Wherever a method is named below, the value is a machine-learned estimate of what it would give, not a calculation or measurement. Some random noise has been added.

When one Au atom in place of a host Ti atom with the O monovacancy as its nearest neighbour in anatase TiO2 is treated with ML-HSE06, the neutral complex binding energy is 4.3 eV.
For the interstitial trapping energy of an interstitial Mo atom bound to the In3V complex in Si (remark: all defects neutral), ML-HSE06 yields about 1.78 eV.
Here the binding energy (cost of moving the two defects far apart, all species neutral) for Sc at an interstitial site immediately neighbouring a single Mn atom replacing Ga in InGaZnO4 is given by ML-HSE06 as about 0.4 eV.
Question: For the Cu interstitial at the plane of contact between Zr2Si and Si(111) (remark: an idealized interface), what is the energy of segregation (dopant at the optimal interface site minus dopant in the semiconductor) in ML-r2SCAN? Answer: -1.3 eV.
Going by ML-r2SCAN, the segregation energy (minimum dopant energy over interface sites minus its energy within the semiconductor) for Sb on a host lattice site located at the Ge(111)/Hf5Ge3 (Mn5Si3 type) boundary (remark: an idealized interface) should be -1.0 eV.
